Surrogate-model predictions

{"compound": "tetragonal ZrSiSe (001)/cubic Nb3Au (110) interface", "method": "surrogate r²SCAN+rVV10", "work of separation [J m⁻²]": 2.22}